Calculated results with some random noise added

approximate r2SCAN run on AlAs (space group F-43m), interstitial Co diffusion, zinc-blende, charge +1, unpaired electrons: 2 finished: migration barrier (in all three dimensions) = 0.82 eV
approximate HSE06 run on Al2O3 (space group R-3c), Sn on Al moving with a neighbouring V_Al in the -2 charge state, corundum (remark: 1 of the search's elastic bands or relaxations gave no result, which could hide a lower path) finished: long-range migration barrier (within the (0 0 1) plane) = 2.12 eV
approximate r2SCAN run on SiC (space group F-43m), migration of interstitial bromine, 3C, charge +1 (remark: r2SCAN's barrier changed by -0.31 eV from the smaller supercell to the larger, so it may not be converged in the cell's size; In r2SCAN a form with the displaced host atom further from the guest, or the host further rearranged, lies up to 0.4 eV below the lowest compact form) finished: long-range migration barrier (in all three dimensions) = 1.22 eV
approximate r2SCAN run on HfZrO4 (space group Pc), interstitial hydrogen diffusion, ordered ferroelectric, charge -1 finished: rate-limiting migration barrier (along [0 0 1]) = 0.85 eV